Estimated by a model fitted to DFT

When I4/mmm NbPd3(001) on I-42m Cu2ZnGeS4(001) is calculated with surrogate r2SCAN+rVV10 (remark: this method failed a lab check: work of separation), the work per unit area to separate the interface into two free surfaces is 2.25 J m-2.
When a RbHoS2(11-20) [R-3m]/BaO2(001) [I4/mmm] junction is calculated with surrogate r2SCAN+rVV10, the work per unit area to separate the interface into two free surfaces is 0.58 J m-2.
When Ta(110) on MgSiN2(100) (β-NaFeO2 structure) is calculated with surrogate r2SCAN+rVV10 (remark: this method failed its lab check), the reversible work per unit area to separate the interface into two free surfaces is 2.73 J m-2.
When a BeSiN2(010) [Pna21]/Ag2BaGeS4(001) [I-42m] junction is calculated with surrogate r2SCAN+rVV10, the work per unit area to separate the interface into two free surfaces is 1.07 J m-2.